Estimated by a model fitted to DFT

* Ge, Se_Ge–V_Ge pair, q = -2, diamond-cubic: surrogate r2SCAN activation energy for migration 1.35 eV
* zinc-blende AlAs, diffusing S interstitials with charge +2: ML-predicted HSE06 migration barrier 1.39 eV
* garnet Y3Al5O12, +5 state of interstitial As atoms: surrogate r2SCAN activation energy for migration 1.66 eV
* ZnTe in F-43m, Be_Zn-V_Zn pair, q = -2, zinc-blende: estimated HSE06 activation energy for migration 1.44 eV
* HfO2, O-site P with an adjacent O vacancy [+3], polar orthorhombic: estimated r2SCAN migration barrier 1.61 eV
* GeO2, Sb_i in charge state +5, rutile: ML-r2SCAN hopping barrier for long-range diffusion 2.1 eV
* La2O3 in P-3m1, substitutional Te on the O sublattice diffusing with a O vacancy [0], hexagonal: estimated r2SCAN rate-limiting migration barrier 3.18 eV
* Sc2O3 in Ia-3, +3 state of interstitial Ta atoms, bixbyite: surrogate r2SCAN activation energy for migration 2.37 eV
* Al2O3, interstitial I with charge -1, corundum: surrogate HSE06 activation energy for migration 1.54 eV
* 4H-SiC, S interstitial with charge +1: ML-estimated HSE06 migration barrier 1.91 eV
* In2O3 in Ia-3, carbon migration by the interstitial mechanism, bixbyite, charge -2: ML-estimated HSE06 migration enthalpy 2.04 eV
* SnO2 in P42/mnm, Bi migration by the interstitial mechanism, rutile, charge +5: surrogate HSE06 migration energy 1.74 eV
* tetragonal ZrO2, +4 state of Cr_int: ML-predicted r2SCAN rate-limiting migration barrier 1.95 eV
* YF3, substitutional O on the F sublattice diffusing with a F vacancy in charge state -2, orthorhombic: ML-predicted r2SCAN hopping barrier for long-range diffusion 1.46 eV
* rhombohedral YOF, Si on interstitial sites, q = 0: ML-HSE06 migration enthalpy 1.43 eV
* SiO2 in P3221, migration of interstitial Pd, α-quartz, charge +2: estimated r2SCAN migration energy 0.51 eV
* wurtzite ZnO, As interstitial, q = +1: ML-r2SCAN rate-limiting migration barrier 0.82 eV
* CaF2, mobile interstitial K, q = +1, fluorite-type: ML-predicted r2SCAN long-range migration barrier 2.04 eV
* BAs in F-43m, substitutional Cd on the B sublattice diffusing with a B vacancy, q = -4, zinc-blende: ML-r2SCAN energy barrier for diffusion (excluding formation) 3.66 eV
* Cu2O in Pn-3m, interstitial Au diffusion, cuprite, charge +1: estimated r2SCAN energy barrier for diffusion (excluding formation) 0.5 eV
* AlN in P63mc, sulfur migration by the vacancy mechanism, wurtzite, on N's site, paired with a vacancy of N, charge 0: ML-predicted HSE06 energy barrier for diffusion (excluding formation) 5.32 eV
* GaN in P63mc, migration of interstitial Sc, wurtzite, charge +3: ML-predicted HSE06 migration barrier 1.61 eV
* TaN in P-6m2, Ga substituting N and migrating via a N vacancy, WC-type: ML-estimated r2SCAN activation energy for migration 4.77 eV
* NiSi2 in Fm-3m, W migration by the vacancy mechanism, fluorite-type, on Ni's site, paired with a vacancy of Ni: surrogate r2SCAN activation energy for migration 3.21 eV